Estimated by a model fitted to DFT

[ML-predicted r2SCAN+rVV10] I4/mmm WSi₂ (110)/Fd3̄m YRh₂ (100): ideal work of separation = 3.7 J m⁻²
[ML-predicted r2SCAN+rVV10] I4₁/a BaWO₄ (001)/P4₂/nmc ZrO₂ (001): ideal work of separation = 1.39 J m⁻²
[ML-predicted r2SCAN+rVV10] I4/mmm VNi3(101) on C2/m Sr2Ru3O10(10-1): ideal work of separation = 5.31 J m⁻²
[ML-predicted r2SCAN+rVV10] Fm-3m Au(110) on I-43d Sc4C3(100) (remark: this method failed a lab check: work of separation): ideal work of separation = 2.98 J m⁻²
[ML-predicted r2SCAN+rVV10] Pm3̄m ScPd₃ (111)/P2₁/c MoO₂ (100): ideal work of separation = 2.19 J m⁻²
[ML-predicted r2SCAN+rVV10] P6/mmm MgB2(10-11) on P63/mmc Ru(0001): ideal work of separation = 3.85 J m⁻²
[ML-predicted r2SCAN+rVV10] Im3̄m Na (100)/P2₁2₁2₁ BaSiO₃ (001) (remark: this method failed a lab check: work of separation): ideal work of separation = 0.41 J m⁻²
[ML-predicted r2SCAN+rVV10] R3̄c AlF₃ (011̄2)/P3̄m1 CaZn₂P₂ (0001): ideal work of separation = 0.4 J m⁻²
[ML-predicted r2SCAN+rVV10] Fm3̄m TaC (100)/P4₂/mnm RuO₂ (101): ideal work of separation = 1.82 J m⁻²
[ML-predicted r2SCAN+rVV10] Fm3̄m PrH₂ (110)/Pnma PtSi (100): ideal work of separation = 2.1 J m⁻²
[ML-predicted r2SCAN+rVV10] Pm-3m Pd3Sn(110) on P63/mmc Ti2AlC(0001): ideal work of separation = 4.38 J m⁻²
[ML-predicted r2SCAN+rVV10] P21 HfZrO4(10-2) [ferroelectric hafnia (210)] on P3121 AlPO4(10-10): ideal work of separation = 1.57 J m⁻²
[ML-predicted r2SCAN+rVV10] Fm-3m NiSi2(110) on I4/mmm Y2BiO2(001): ideal work of separation = 2.6 J m⁻²
[ML-predicted r2SCAN+rVV10] I-4 ZnIn2Te4(100) on F-43m AlP(100): ideal work of separation = 1.44 J m⁻²
[ML-predicted r2SCAN+rVV10] Pm3̄m SrTl (100)/I4/m Ba₂CaWO₆ (001) (remark: this method failed a lab check: work of separation): ideal work of separation = 1.99 J m⁻²
[ML-predicted r2SCAN+rVV10] Fm3̄m Rh (110)/P6₃/mcm Zr₅Al₃C (101̄0): ideal work of separation = 5.11 J m⁻²